Approximate values from a learned model for known or invented materials (not calculations).

Crystal	Space group	System	Theory	Lattice thermal diffusivity [mm²/s]
RhSF	C2/m	T = 300 K	ML-r²SCAN+rVV10	12